Neural-network predictions for real and hypothetical materials (not calculations):

At the ML model of the study of adsorption in HSE06+D4 (starting from r2SCAN+rVV10's structures) level, a (403̄)-oriented surface of BaAc₈Rh₄ [C2/m] shows an energy change on carbon adsorption using the HSE06 hybrid functional with Grimme's D4 dispersion of 2.6 eV.

At the ML-r²SCAN level, the (110) surface of Zr2ON2 [Fddd] shows a H adsorption energy (r2SCAN) of -0.2 eV.

According to ML-RPBE, a (111̄)-oriented surface of Fe₅Ge₂ [C2/m] has a DFT (RPBE) adsorption energy for N* of -0.2 eV.

According to ML-r²SCAN, a (112)-oriented surface of TaCo₂B₄ [Immm] has a S adsorption energy (r2SCAN) of -2.0 eV.

At the ML model of the study of adsorption in HSE06+D4 (starting from r2SCAN's structures) level, a (312̄)-oriented surface of Se₃Ir₈ [C2/m] shows an energy change on hydrogen adsorption using the HSE06 hybrid functional with Grimme's D4 dispersion of -0.6 eV.

At the ML model of the study of adsorption in HSE06 (starting from r2SCAN's structures) level, a (404̄1)-oriented surface of MnTiO₃ (manganese(II) titanate) [R3̄] shows a HSE06 adsorption energy of NH₃ of -0.9 eV.

At the ML model of the study of adsorption in HSE06 (starting from r2SCAN's structures) level, the (0001) surface of Fe2AlSn2 [P-3m1] shows a HSE06 adsorption energy of CO of -0.9 eV.

At the ML-r²SCAN level, a (101)-oriented surface of Ti₃CoPt₁₂ [P4/mmm] shows a H adsorption energy (r2SCAN) of -0.7 eV.